Estimates for ideal, clean interfaces

crystal; method; remark; result
film of rhombohedral Bi (01-12) on orthorhombic V2C (010); ML-r2SCAN+rVV10; -; work per unit area to separate the interface into two free surfaces 2.6 J m-2
film of cubic La (100) on orthorhombic SrHfO3 (010); ML-r2SCAN+rVV10; this method failed a lab check: work of separation; work per unit area to separate the interface into two free surfaces 1.6 J m-2
Ag(111) on Zr-ended SrZrO3(010) (orthorhombic perovskite structure); ML-r2SCAN+rVV10; this method failed a lab check: a work of adhesion's change between two substrates; reversible work per unit area to separate the interface into two free surfaces 0.9 J m-2
film of hexagonal close-packed Lu (10-10) on cubic FeRh (100); ML-r2SCAN+rVV10; -; work per unit area to separate the interface into two free surfaces 4 J m-2
Im-3m Mo(110) on C2/m HgCdO2(11-1); ML-r2SCAN+rVV10; this method failed a lab check: work of separation; work per unit area to separate the interface into two free surfaces 2.9 J m-2
film of monoclinic Ga2O3 (100) on cubic Mg3NF3 (100); ML-r2SCAN+rVV10; -; work per unit area to separate the interface into two free surfaces 1.9 J m-2
film of trigonal TiTe2 (0001) on monoclinic Cu6Sn5 (100); ML-r2SCAN+rVV10; -; work per unit area to separate the interface into two free surfaces 0.6 J m-2
film of face-centered cubic Rh (111) on wurtzite-derived Zn2PN3 (100); ML-r2SCAN+rVV10; this method failed a lab check: work of separation; work per unit area to separate the interface into two free surfaces 2 J m-2